Neural-network predictions for possibly hypothetical materials:

Formula  Space group  Theory  Result
V3Si on GaAs(001)  -  ML-r2SCAN  interface energy E$_{int}$ 0.89 J/m²
Ti$_5$TaCo$_6$  No. 71  ML-r2SCAN  plasma frequency 3.50 eV